Machine-learning estimates, not calculations

compound & space group & system & theory & migration barrier [eV] \\
\hline
bixbyite yttrium(III) oxide & - & interstitial P diffusion, singly negative & ML-predicted r2SCAN meta-GGA & 1.39 \\
ZrSiO4 & I41/amd & Hf migration by the interstitial mechanism, zircon-type, charge +2 & surrogate HSE06 hybrid DFT & 0.56 \\
CaF2 & Fm-3m & Cl migration by the vacancy mechanism, fluorite-type, on F's site, paired with a vacancy of F, charge +1 & ML-predicted r2SCAN meta-GGA & 1.9 \\
Al2O3 & R-3c & Se migration by the vacancy mechanism, corundum, on O's site, paired with a vacancy of O, charge +2 & ML-predicted HSE06 hybrid DFT & 2.63 \\
GaP (gallium(III) phosphide) & - & interstitial Pd diffusion, net charge 0 & estimated r2SCAN meta-GGA & 0.45 \\
HfO2 & P21/c & N migration by the vacancy mechanism, monoclinic, on O's site, paired with a vacancy of O, charge -1 & ML-r2SCAN meta-GGA & 3.03 \\
bixbyite scandium(III) oxide & - & interstitial F diffusion, singly negative & surrogate r2SCAN meta-GGA & 1.57 \\
ZnSe & F-43m & F migration by the vacancy mechanism, zinc-blende, on Se's site, paired with a vacancy of Se, charge +3 & ML-predicted r2SCAN meta-GGA & 1.64 \\
AlAs (aluminum arsenide) & - & interstitial He diffusion, net charge 0 & estimated HSE06 hybrid DFT & 0.98 \\
β-gallia & - & interstitial Mn diffusion, singly positive & ML-estimated r2SCAN meta-GGA & 0.32 \\
MgO (magnesia) & - & diffusion of the P$_{Mg}$-Vac$_{Mg}$ complex, singly positive & ML-r2SCAN meta-GGA & 2.99 \\
α-quartz silicon dioxide & - & interstitial Ga diffusion, singly positive & ML-predicted r2SCAN meta-GGA & 0.28 \\
CdTe (cadmium telluride) & - & interstitial C diffusion, doubly positive & ML-predicted r2SCAN meta-GGA & 0.79 \\
α-quartz germanium oxide & - & interstitial C diffusion, doubly positive & ML-r2SCAN meta-GGA & 1.35 \\
3C-silicon carbide & - & interstitial Y diffusion, triply positive & surrogate r2SCAN meta-GGA & 2.35 \\
zinc blende boron arsenide & - & interstitial Y diffusion, singly positive & ML-r2SCAN meta-GGA & 1.7 \\
C & Fd-3m & Hf migration by the interstitial mechanism, diamond-cubic, charge +2 & ML-estimated r2SCAN meta-GGA & 2.75 \\
wurtzite beryllia & - & interstitial Bi diffusion, triply positive & ML-HSE06 hybrid DFT & 2.14 \\
In2O3 & Ia-3 & Nb migration by the interstitial mechanism, bixbyite, charge +2 & ML-estimated r2SCAN meta-GGA & 1.83 \\
bulk 2H-molybdenum(IV) sulfide & - & interstitial Ta diffusion, doubly positive & ML-estimated HSE06 hybrid DFT & 1.59 \\
Ge (germanium) & - & interstitial Ta diffusion, singly positive & estimated r2SCAN meta-GGA & 1.58 \\
Ni & Fm-3m & Ru migration by the vacancy mechanism, fcc, on Ni's site, paired with a vacancy of Ni & surrogate r2SCAN meta-GGA & 1.42 \\
GaAs (gallium(III) arsenide) & - & diffusion of the C$_{As}$-Vac$_{As}$ complex, net charge 0 & ML-estimated r2SCAN meta-GGA & 2.59 \\
ZnO (zinc(II) oxide) & - & diffusion of the Lu$_{Zn}$-Vac$_{Zn}$ complex, singly negative & ML-estimated r2SCAN meta-GGA & 1.36 \\